Crystal  Space group  Case  Method  Formation energy E<sub>f</sub> [eV]
ScAg2Zn9  R-3m  neutral Sc vacancy, Sc-rich  ML-DFT-r2SCAN  2.5
Mg<sub>6</sub>In<sub>2</sub>AgSb<sub>3</sub>Au<sub>4</sub>  Cmmm, No. 65  neutral Au-site vacancy, Au-rich regime  ML-DFT-r2SCAN  1.1
bismuth(III) telluride (Bi<sub>2</sub>Te<sub>3</sub>)  R-3m, No. 166  neutral Bi-site vacancy, Bi-rich regime  ML-r²SCAN+rVV10  2.2
WO(As<sub>2</sub>O<sub>7</sub>)  C2/m, No. 12  neutral O-site vacancy, O-rich regime  ML-r²SCAN+rVV10  1.7
Ni<sub>5</sub>HgSe  P4/mmm, No. 123  neutral Se-site vacancy, Se-rich regime  ML-DFT-r2SCAN  2.5
Ga<sub>4</sub>Sb<sub>3</sub>As  P-43m, No. 215  neutral Sb-site vacancy, Sb-rich regime  ML-r²SCAN+rVV10  3.1
Zr<sub>3</sub>Mo<sub>3</sub>O<sub>10</sub>  I-4m2, No. 119  neutral O-site vacancy, O-rich regime  ML-DFT-r2SCAN  5.1
NiCu<sub>4</sub>Sn  F-43m, No. 216  neutral Sn-site vacancy, Sn-rich regime  ML-DFT-r2SCAN  1.5
CoPt<sub>11</sub>Zn<sub>4</sub>  P-42m, No. 111  neutral Zn-site vacancy, Zn-rich regime  ML-DFT-r2SCAN  2.2
Li<sub>3</sub>Al<sub>5</sub>CuRh  Pm, No. 6  neutral Rh-site vacancy, Rh-rich regime  ML-DFT-r2SCAN  3.7
Ni9Ge  P4/mmm  neutral Ni vacancy, Ni-rich  ML-DFT-r2SCAN  1.1
Li2ZnMo2O8  P1  neutral Zn vacancy, Zn-rich  ML-r²SCAN+U  6.9
CaV<sub>2</sub>(P<sub>2</sub>O<sub>7</sub>)<sub>2</sub>  P-1, No. 2  neutral vanadium-site vacancy, V-rich regime  ML-DFT-r2SCAN  7.5
Mg<sub>2</sub>Pt<sub>3</sub>Pb  R-3m, No. 166  neutral Pt-site vacancy, Pt-rich regime  ML-DFT-r2SCAN  1.3
CaCo  P63/mmc  neutral Co vacancy, Co-rich  ML-DFT-PBEsol  0.9
C<sub>7</sub>H<sub>8</sub>N<sub>4</sub>S  P2<sub>1</sub>, No. 4  neutral N-site vacancy, N-rich regime  ML-DFT-r2SCAN  0.9
Zr<sub>7</sub>TiO<sub>16</sub>  P1, No. 1  neutral O-site vacancy, O-rich regime  ML-DFT-r2SCAN  5.8
S<sub>2</sub>RuTeO<sub>7</sub>  Imma, No. 74  neutral O-site vacancy, O-rich regime  ML-DFT-r2SCAN  2.3
Li<sub>6</sub>Tl<sub>2</sub>Cd<sub>3</sub>Sn<sub>3</sub>Te<sub>12</sub>Se<sub>3</sub>  P-1, No. 2  neutral Te-site vacancy, Te-rich regime  ML-DFT-r2SCAN  0.9
beryllium silicate (Be<sub>2</sub>SiO<sub>4</sub>)  P4/mmm, No. 123  neutral Si-site vacancy, Si-rich regime  ML-DFT-r2SCAN  14.4
Al<sub>2</sub>Te<sub>2</sub>O<sub>9</sub>  R-3c, No. 167  neutral O-site vacancy, O-rich regime  ML-DFT-r2SCAN  2.5
Ce<sub>3</sub>As<sub>2</sub>S  Immm, No. 71  neutral As-site vacancy, As-rich regime  ML-r²SCAN+rVV10  4.3
Fe<sub>2</sub>VPb  Fm-3m, No. 225  neutral Fe-site vacancy, Fe-rich regime  ML-DFT-r2SCAN  -0.1
Hf<sub>5</sub>Al<sub>3</sub>N  P6<sub>3</sub>/mcm, No. 193  neutral N-site vacancy, N-rich regime  ML-DFT-r2SCAN  3.7